| crystal | functional | remark | estimated band gap Eg including band-tail states [eV] |
|---|---|---|---|
| Si0.78Al0.14Sc0.08O1.172N0.479 glass | ML-r2SCAN | a learned potential made the glass | 3.27 |
| 84.4SiO2-11.6Al2O3-4Y2O3 glass (mol%) | ML-r2SCAN | a learned potential made the glass | 4.81 |